* Ba₄BiS₃ (space group Pm3̄m): ML-r²SCAN+rVV10 reflectance (633 nm) 14.3 %
* Ag₄F₃Pd₂ (space group C2/m): ML-r2SCAN reflectance (633 nm) 37.7 %
* AgSn3Se4 (space group Cmmm): ML-r²SCAN+rVV10 reflectance (633 nm) 51.8 %
* In₄Sr₃Y (space group P4/mmm): ML-r2SCAN reflectance (633 nm) 59.5 %